Estimated by a model fitted to DFT

Calculations on Nb4N5(001)/HfSiS(001) with ML-r2SCAN+rVV10 yield a work of separation of 1.05 J/m². Calculations on iridium(001) on top of potassium chloride (001) (rock salt type) with ML-r2SCAN+rVV10 (remark: this method failed a lab check: a work of adhesion's change between two substrates) yield a work of separation of 0.51 J/m². With ML-r2SCAN+rVV10, we obtain for Ba3SnO(100)/scandium monogermanide (111) a work of separation of 1.36 J/m². Calculations on barium(110) on top of Sr-terminated strontium hafnate (010) (orthorhombic perovskite type) with ML-r2SCAN+rVV10 (remark: this method failed a lab check: a work of adhesion's change between two substrates) yield a work of separation of 0.81 J/m².